# Surrogate-model predictions for possibly hypothetical materials (not simulated directly)

When MgZn3CoBPd7 in F-43m, No. 216 is calculated with ML-r2SCAN, the colour parameter L* is 82.
When MgInDy6 in P4/mmm is calculated with ML-r2SCAN, the colour parameter L* is 80.
When Sr2Pt2Cu3 in C2/m, No. 12 is calculated with ML-r2SCAN, the colour parameter L* is 75.
We ran ML-r2SCAN on Ca3RhC4 in C2/m, No. 12 and found that its colour parameter L* is 63.